Estimated by a model fitted to DFT

estimated HSE gives the Al<sub>In</sub>–Mo<sub>In</sub> complex in bixbyite In<sub>2</sub>O<sub>3</sub> (Ia-3, cubic) a binding energy (positive if they attract) (Al_In(0) + Mo_In(+1) → Al_In–Mo_In(+1)) of 0.01 eV.
ML-HSE predicts that interstitial Au (Au<sub>i</sub>) diffusion in zinc-blende ZnTe (+1 charge state) has a migration barrier of 0.38 eV.
ML-HSE gives Si on N's site next to Sn on Si's site in β-Si3N4 (P63/m) (remark: shallow levels aren't counted) a transition level above valence band (-1/-3) of 4.99 eV.
ML-estimated HSE predicts that the Si<sub>O</sub>–Ti<sub>Be</sub> complex in wurtzite BeO (P6<sub>3</sub>mc, hexagonal) has a binding energy (positive if they attract) (between neutral defects) of 4.78 eV.
ML-HSE gives the Te<sub>O</sub>–Cu<sub>i</sub> complex in rutile (TiO<sub>2</sub>) (remark: shallow levels aren't counted) a transition level above valence band (+4/+2) of 1.29 eV.
estimated HSE gives the Fe<sub>Al</sub>–Mn<sub>Al</sub> complex in wurtzite AlN (P6<sub>3</sub>mc, hexagonal) (remark: shallow levels aren't counted) a transition level above valence band (0/-1) of 2.24 eV.
ML-HSE predicts that the O<sub>N</sub>–Sr<sub>Si</sub> complex in Si<sub>2</sub>N<sub>2</sub>O (Cmc2<sub>1</sub>, orthorhombic) has a binding energy (positive if they attract) (O_N(+1) + Sr_Si(-2) → O_N–Sr_Si(-1)) of 3.56 eV.
ML-estimated HSE gives the Li<sub>Zn</sub>–Sc<sub>Ga</sub> complex in InGaZnO<sub>4</sub> (P2/m, monoclinic) (atomically ordered alloy) (remark: shallow levels aren't counted) a transition level above valence band (+1/0) of 0.24 eV.
surrogate HSE predicts that the Li<sub>Ga</sub>–F<sub>i</sub> complex in beta-Ga<sub>2</sub>O<sub>3</sub> (C2/m, monoclinic) has a binding energy (positive if they attract) (between neutral defects) of 1.58 eV.
ML-predicted HSE gives the Li<sub>Zn</sub>–Si<sub>O</sub> complex in B4 ZnO a binding energy (positive if they attract) (Li_Zn(-1) + Si_O(+1) → Li_Zn–Si_O(0)) of 1.23 eV.
ML-r²SCAN gives interstitial Zn (Zn<sub>i</sub>) diffusion in monoclinic ZrO<sub>2</sub> (+2 charge state) a migration barrier of 2.22 eV.
estimated HSE gives In on Al's site next to Si on Al's site in α-Al2O3 (R-3c) a binding energy (positive if they attract) (In_Al(0) + Si_Al(+1) → In_Al–Si_Al(+1)) of 0.09 eV.
ML-predicted HSE gives Ge on Ga's site next to Lu on Ga's site in wurtzite GaN (P63mc) a binding energy (positive if they attract) (Fermi level at mid-gap) of 0.04 eV.
estimated HSE gives the Zr<sub>Si</sub>–N<sub>i</sub> complex in α-quartz SiO<sub>2</sub> (P3<sub>2</sub>21, trigonal) (remark: shallow levels aren't counted) a transition level above valence band (0/-1) of 3.77 eV.
ML-estimated HSE predicts that the In<sub>Mo</sub>–W<sub>Mo</sub> complex in molybdenite (MoS<sub>2</sub>) (P6<sub>3</sub>/mmc, hexagonal) has a binding energy (positive if they attract) (Fermi level at mid-gap) of -0.06 eV.
estimated HSE gives the Fe<sub>Mg</sub>–Mn<sub>i</sub> complex in MgO (Fm-3m, cubic) a binding energy (positive if they attract) (Fe_Mg(+1) + Mn_i(+4) → Fe_Mg–Mn_i(+5)) of -1.62 eV.